1. a-Fe0.4Co0.21P0.39: ML-DFT (r2SCAN) (remark: a learned potential made the glass; the modulus is about 15% above a fully relaxed glass's) Young's modulus 164 GPa
2. amorphous Al56C38N6 at 2.439 g/cm³: ML-r2SCAN+rVV10 (remark: a learned potential made the glass) Young's modulus 198 GPa
3. melt-quenched amorphous Ta0.63Zr0.37O2.315: ML-r2SCAN+rVV10 (remark: a learned potential made the glass) Young's modulus 106 GPa
4. amorphous Hf70Al16Co14 oxynitride with 50% N: ML-r2SCAN+rVV10 (remark: a learned potential made the glass) Young's modulus 162 GPa
5. melt-quenched amorphous Si0.62Zr0.38O2: ML-r2SCAN+rVV10 (remark: a learned potential made the glass) Young's modulus 76 GPa
6. melt-quenched amorphous Ta0.12Se0.77S0.11: ML-r2SCAN+rVV10 (remark: a learned potential made the glass) Young's modulus 15.8 GPa
7. melt-quenched amorphous Si0.5Mg0.17B0.17Ti0.16O1.745: ML-r2SCAN+rVV10 (remark: a learned potential made the glass) Young's modulus 69 GPa
8. amorphous Ta65Si20Te15 oxide: ML-r2SCAN+rVV10 (remark: a learned potential made the glass) Young's modulus 78 GPa
9. a-Ni0.77Ti0.21Co0.02: ML-DFT (r2SCAN) (remark: a learned potential made the glass; the modulus is about 15% above a fully relaxed glass's) Young's modulus 130 GPa
10. melt-quenched amorphous B0.37Zr0.32Si0.31O1.815: ML-r2SCAN+rVV10 (remark: a learned potential made the glass) Young's modulus 67 GPa
11. melt-quenched amorphous Ge0.35Te0.26Se0.39: ML-r2SCAN+rVV10 (remark: a learned potential made the glass) Young's modulus 20.6 GPa
12. melt-quenched amorphous Si0.33As0.05Te0.13Se0.49: ML-r2SCAN+rVV10 (remark: a learned potential made the glass) Young's modulus 14.8 GPa
13. melt-quenched amorphous Ge0.18As0.58Te0.09S0.15: ML-r2SCAN+rVV10 (remark: a learned potential made the glass) Young's modulus 30.3 GPa
14. melt-quenched amorphous Ta0.9Mg0.07Ti0.03O2.38: ML-r2SCAN+rVV10 (remark: a learned potential made the glass) Young's modulus 94 GPa
15. melt-quenched amorphous Ge0.47As0.09Se0.44: ML-r2SCAN+rVV10 (remark: a learned potential made the glass) Young's modulus 32.3 GPa
16. melt-quenched amorphous B0.08C0.87O0.05 (density 3.268 g/cm³): ML-r2SCAN+rVV10 (remark: a learned potential made the glass) Young's modulus 717 GPa
17. melt-quenched amorphous silicon boron aluminum oxynitride (B/(Si+B+Al) = 0.42, Al/(Si+B+Al) = 0.1, N/(N+O) = 0.14): ML-r2SCAN+rVV10 (remark: a learned potential made the glass) Young's modulus 63 GPa
18. amorphous Si71Ca16B13 oxide: ML-r2SCAN+rVV10 (remark: a learned potential made the glass) Young's modulus 59 GPa
19. amorphous Zr49Co27B24: ML-DFT (r2SCAN) (remark: a learned potential made the glass; the modulus is about 15% above a fully relaxed glass's) Young's modulus 116 GPa
20. amorphous Sb82Zr18 oxynitride with 42% N: ML-r2SCAN+rVV10 (remark: a learned potential made the glass) Young's modulus 70 GPa
21. amorphous LaSiHfTaOx (La:Si:Hf:Ta = 72:15:10:3): ML-r2SCAN+rVV10 (remark: a learned potential made the glass) Young's modulus 84 GPa
22. amorphous Ge41Ti38La11Ta10 oxide: ML-r2SCAN+rVV10 (remark: a learned potential made the glass) Young's modulus 81 GPa
23. melt-quenched amorphous Fe0.19Si0.55N0.26 (density 2.489 g/cm³): ML-r2SCAN+rVV10 (remark: a learned potential made the glass) Young's modulus 171 GPa
24. melt-quenched amorphous Al0.64Ti0.36O1.68: ML-r2SCAN+rVV10 (remark: a learned potential made the glass) Young's modulus 148 GPa
25. a-W0.73Zr0.23Mo0.04: ML-DFT (r2SCAN) (remark: a learned potential made the glass; the modulus is about 15% above a fully relaxed glass's) Young's modulus 158 GPa
26. melt-quenched amorphous B0.65La0.27Si0.08O1.54: ML-r2SCAN+rVV10 (remark: a learned potential made the glass) Young's modulus 61 GPa
27. melt-quenched amorphous Zr0.52Sn0.26Si0.22O2: ML-r2SCAN+rVV10 (remark: a learned potential made the glass) Young's modulus 115 GPa
28. melt-quenched amorphous Hf0.41Lu0.37La0.22O1.705: ML-r2SCAN+rVV10 (remark: a learned potential made the glass) Young's modulus 117 GPa
29. a-W0.56Zr0.28Ta0.16: ML-DFT (r2SCAN) (remark: a learned potential made the glass; the modulus is about 15% above a fully relaxed glass's) Young's modulus 136 GPa
30. melt-quenched amorphous Al0.14As0.51Te0.35: ML-r2SCAN+rVV10 (remark: a learned potential made the glass) Young's modulus 26.6 GPa
31. melt-quenched amorphous Al0.41Sb0.18Se0.41: ML-r2SCAN+rVV10 (remark: a learned potential made the glass) Young's modulus 45.3 GPa
32. melt-quenched amorphous Si0.72Li0.28O1.58: ML-r2SCAN+rVV10 (remark: a learned potential made the glass) Young's modulus 66 GPa